Crystal, Method, Interface energy [J/m²]
NbAu2/CdZnTe2(110) Schottky contact, ML-r²SCAN, 1.0
PdCu/AlP(001) Schottky contact, ML-r²SCAN, 0.2
Ir/AlGaSb2(110) Schottky contact, ML-r²SCAN, 0.3
PtSi/GaN(0001) Schottky contact, ML-r²SCAN, 1.0
PtSn2 on CdZnTe2(110), ML-r²SCAN, 0.7
VH2/F-terminated diamond(001) Schottky contact, ML-r²SCAN, -2.9
NbRh3/ZnSe(001) Schottky contact, ML-r²SCAN, 1.1
TiSb2/c-BN(110) Schottky contact, ML-r²SCAN, 3.3
"TiPt3 on Si(001), with segregated N", ML-r²SCAN, -0.1
Gd on O-terminated diamond(001), ML-r²SCAN, -6.8
Hf2Pd on GaN(10-10), ML-r²SCAN, -0.5
ErZn12/Si(111) Schottky contact, ML-r²SCAN, 0.9
Hf4CuSi4 on H-terminated diamond(111), ML-r²SCAN, 0.9
ZrRh3/GaAs(110) Schottky contact, ML-r²SCAN, 0.2
Ag3In/SiGe(001) Schottky contact, ML-r²SCAN, 0.8
Ti2N/Ge(001) Schottky contact, ML-r²SCAN, 1.1
LaH2/CdTe(001) Schottky contact, ML-r²SCAN, -1.1
VN on GaP(110), ML-r²SCAN, 1.1
ScPt3/Ga2AsSb(001) Schottky contact, ML-r²SCAN, 0.5
PtSn/AlGaAs2(110) Schottky contact, ML-r²SCAN, 0.8
Mo2C/Si(111) Schottky contact, ML-r²SCAN, 1.2
Pt3Si on InAs(001), ML-r²SCAN, 0.6
Hf/Ge(111) Schottky contact, ML-r²SCAN, -1.0
Mo3Si on β-Ga2O3(100), ML-r²SCAN, 1.3
TiCu on Si(111), ML-r²SCAN, -0.4
HfRh/H-terminated diamond(111) Schottky contact, ML-r²SCAN, 0.5
Ni2Ga3/β-Ga2O3(001) Schottky contact, ML-r²SCAN, 1.5
PdSb2/BP(001) Schottky contact, ML-r²SCAN, 1.2
"RhSn/Si(110) Schottky contact, with interfacial Ti", ML-r²SCAN, 0.0
LaPt5/α-Ga2O3(0001) Schottky contact, ML-r²SCAN, 0.5
TaNi2 on AlGaAs2(110), ML-r²SCAN, 1.1
VSn2/CdTe(110) Schottky contact, ML-r²SCAN, 0.7